Values estimated by a neural network for possibly hypothetical materials (not first-principles results):

| crystal | method | remark | Young's modulus E [GPa] |
|---|---|---|---|
| TaZnTe glass (atomic ratio Ta:Zn:Te = 40:21:39) | ML-r²SCAN+rVV10 | a learned potential made the glass | 55 |
| NiCoBP glass (atomic ratio Ni:Co:B:P = 46:10:33:11) | ML-r2SCAN | a learned potential made the glass; the modulus is about 15% above a fully relaxed glass's | 166 |
| GeSbS glass (atomic ratio Ge:Sb:S = 54:13:33) | ML-r²SCAN+rVV10 | a learned potential made the glass | 47 |
| Sn16.5Ga16.5Zn4.5O62.4 glass | ML-r²SCAN+rVV10 | a learned potential made the glass | 125 |
| GeSiTe glass (atomic ratio Ge:Si:Te = 31:23:46) | ML-r²SCAN+rVV10 | a learned potential made the glass | 32 |
| Al34.4La5.6O60 glass | ML-r²SCAN+rVV10 | a learned potential made the glass | 132 |
| GeTeSe glass (atomic ratio Ge:Te:Se = 17:60:23) | ML-r²SCAN+rVV10 | a learned potential made the glass | 18 |
| amorphous C79Hf11W10 at 2.851 g/cm³ | ML-r²SCAN+rVV10 | a learned potential made the glass | 429 |
| amorphous Ni86B8P6 | ML-r2SCAN | a learned potential made the glass; the modulus is about 15% above a fully relaxed glass's | 123 |
| amorphous Al48Si29Ba23 oxide | ML-r²SCAN+rVV10 | a learned potential made the glass | 71 |
| amorphous Hf36Al33Ta31 oxide | ML-r²SCAN+rVV10 | a learned potential made the glass | 130 |
| GeAsTeSe glass (atomic ratio Ge:As:Te:Se = 28:10:17:45) | ML-r²SCAN+rVV10 | a learned potential made the glass | 19 |